Cu(S) alloy at 700 K by ML-r²SCAN → GB segregation free energy -0.96 eV
Ti(Pb) alloy at 650 K by ML-r²SCAN → GB segregation free energy -0.35 eV
Sr in Ru at 800 K by ML-r²SCAN → GB segregation free energy -1.65 eV
Cu(Hg) alloy at 400 K by ML-r²SCAN → GB segregation free energy -0.55 eV
Ti alloyed with K (T = 900 K) by ML-r²SCAN → GB segregation free energy -0.48 eV
W(Re) alloy at 750 K by ML-r²SCAN → GB segregation free energy -0.54 eV
Al(Ir) alloy at 900 K by ML-r²SCAN → GB segregation free energy -0.62 eV
Ca in Ni at 400 K by ML-r²SCAN → GB segregation free energy -1.65 eV
Hg in Al at 550 K by ML-r²SCAN → GB segregation free energy -0.44 eV
Ni(Rh) alloy at 550 K by ML-r²SCAN → GB segregation free energy -0.25 eV
Pt(Au) alloy at 900 K by ML-r²SCAN → GB segregation free energy -0.14 eV
Nb in Al at 550 K by ML-r²SCAN → GB segregation free energy -0.38 eV
Hf in Cu at 650 K by ML-r²SCAN → GB segregation free energy -0.84 eV
P in Ru at 550 K by ML-r²SCAN → GB segregation free energy -1.42 eV
Cu(Re) alloy at 750 K by ML-r²SCAN → GB segregation free energy -0.26 eV
Ru(Zn) alloy at 650 K by ML-r²SCAN → GB segregation free energy -0.47 eV
bismuth in hexagonal close-packed cobalt at 400 K by ML-r²SCAN → GB segregation free energy -0.96 eV
Al(Rh) alloy at 850 K by ML-r²SCAN → GB segregation free energy -0.51 eV
Co(Li) alloy at 900 K by ML-r²SCAN → GB segregation free energy -0.23 eV
Ru(Co) alloy at 400 K by ML-r²SCAN → GB segregation free energy -0.33 eV
Co(S) alloy at 850 K by ML-r²SCAN → GB segregation free energy -1.02 eV
Au(K) alloy at 600 K by ML-r²SCAN → GB segregation free energy -0.96 eV
Ni(Ru) alloy at 900 K by ML-r²SCAN → GB segregation free energy -0.23 eV
Pt(Te) alloy at 500 K by ML-r²SCAN → GB segregation free energy -0.78 eV